These calculated values have been blurred a little, so none is exact.

For a system consisting of C on B's site next to C on B's site in h-BN (P63/mmc), the approximate r2SCAN meta-GGA (0/-) thermodynamic transition level above the valence band edge is 4.79 eV.
For a system consisting of the N-N pair ($\mathrm{N_{B}}$–$\mathrm{N_{B}}$) in h-BN (P6$_{3}$/mmc, No. 194), the approximate HSE06 hybrid DFT E$_{b}$ for neutral pair from neutral constituents (positive if bound) is about 0.3 eV.
Going by approximate r2SCAN meta-GGA, the segregation energy at the most favorable site for rhodium in copper at 750 K should be about -0.1 eV.
For B on Ga's site next to In on Ga's site in zinc-blende GaAs (F-43m), approximate HSE06 hybrid DFT gives the E$_{b}$ for neutral pair from neutral constituents (positive if bound) as -0.03 eV.
In the case of Cl on O's site next to Nb on Zr's site in monoclinic ZrO2 (P21/c), the metastable (3+/2+) thermodynamic transition level above the valence band edge from approximate r2SCAN meta-GGA is about -0.2 eV.
If you need the valence band discontinuity ΔE$_{v}$ (positive if higher in ThO$_{2}$) for Fm-3m ThO2(111) on R-3m Al4C3(0001), approximate r2SCAN+rVV10 with HSE06 band edges gives -3.0 eV.
Evaluating the upper bound on the 3D migration barrier for $\mathrm{W_{i}}$ migration in corundum Al$_{2}$O$_{3}$ (R$\bar{3}$c, No. 167, charge state +2, unpaired electrons: 2) (remark: 1 of the search's elastic bands or relaxations gave no result, which could hide a lower path) with approximate r2SCAN meta-GGA gives about 4.2 eV.
Evaluating the minimum energy found with respect to the nearest pair for charge -1 and defect–defect distance 4.14 Å for a vacancy of Al next to a vacancy of O in rhombohedral LaAlO3 (R-3c) with approximate r2SCAN meta-GGA gives 0.76 eV.
